Predictions of a model fitted to DFT for possibly hypothetical materials (not calculations):

We ran ML-r2SCAN+U and HSE06 on Mn$_3$Al$_7$O$_{13}$F in R3c and found that its largest longitudinal d is 1.1 pC/N. When MoO(ScO4) in P212121 is calculated with ML-r2SCAN+U and HSE06, the largest longitudinal d is 2.3 pC/N. When Mg6Np2S4O3 in P-421c is calculated with ML-r2SCAN+rVV10 and r2SCAN, the largest longitudinal d is 3.6 pC/N. When InSi3Se4 in P63mc is calculated with ML-r2SCAN+rVV10 and r2SCAN, the largest longitudinal d is 2.4 pC/N. We ran ML-r2SCAN+U and HSE06 on In$_2$GaCrO$_6$ in P1 and found that its largest longitudinal d is 8.7 pC/N. When CaBeAl$_4$Se$_6$S$_2$ in P1 is calculated with ML-r2SCAN meta-GGA, the largest longitudinal d is 8.2 pC/N. When BaSrZnGe$_2$O$_7$ in P2$_1$ is calculated with ML-r2SCAN meta-GGA, the largest longitudinal d is 3.3 pC/N. When Ba$_3$Ga$_3$SbSi$_2$O$_{14}$ in P321 is calculated with ML-r2SCAN meta-GGA, the largest longitudinal d is 5.3 pC/N. We ran ML-r2SCAN+U+rVV10 and HSE06 on MgNb$_{12}$Zn$_3$Mo$_4$O$_{48}$ in Cmm2 and found that its largest longitudinal d is 6.4 pC/N. We ran ML-r2SCAN meta-GGA on CuAl3Ge2Se2 in P-4m2 and found that its largest longitudinal d is 0.9 pC/N. We ran ML-r2SCAN meta-GGA on germanium carbide in R3m and found that its largest longitudinal d is 0.4 pC/N. When Pb5V2O10 in Pmm2 is calculated with ML-r2SCAN+U and PBEsol+U, the largest longitudinal d is 28.9 pC/N. When Bi$_3$VO$_7$ in Ama2 is calculated with ML-r2SCAN+U, the largest longitudinal d is 26.7 pC/N. When AgMg$_2$FeS$_4$ in I$\bar{4}$2m is calculated with ML-r2SCAN meta-GGA, the largest longitudinal d is 4.5 pC/N. We ran ML-r2SCAN+rVV10 and r2SCAN on Mg$_2$ZnTe$_3$ in Cc and found that its largest longitudinal d is 2.1 pC/N. We ran ML-r2SCAN meta-GGA on ZnGeSeO$_6$ in P312 and found that its largest longitudinal d is 0.6 pC/N. We ran ML-r2SCAN meta-GGA on ZnHfTeO$_6$ in P312 and found that its largest longitudinal d is 2.9 pC/N. When ordered MgSe$_{0.5}$S$_{0.5}$ in R3m is calculated with ML-r2SCAN meta-GGA, the largest longitudinal d is 6.3 pC/N. We ran ML-r2SCAN+U and HSE06 on Mg$_3$Ru$_2$O$_7$ in Cmc2$_1$ and found that its largest longitudinal d is 4.4 pC/N. When BiMg$_2$DyO$_6$ in R3 is calculated with ML-r2SCAN meta-GGA, the largest longitudinal d is 3.6 pC/N. When lithium gallium disulfide in I$\bar{4}$2d is calculated with ML-r2SCAN meta-GGA, the largest longitudinal d is 2.7 pC/N. We ran ML-r2SCAN meta-GGA on ZnGa2Te3WSeS2 in P1 and found that its largest longitudinal d is 2.9 pC/N. We ran ML-r2SCAN meta-GGA on Cd$_2$Ge$_2$AsP$_3$ in C2 and found that its largest longitudinal d is 0.8 pC/N. We ran ML-r2SCAN meta-GGA on Mg$_4$Ca$_6$O$_{12}$S in I422 and found that its largest longitudinal d is 2.0 pC/N.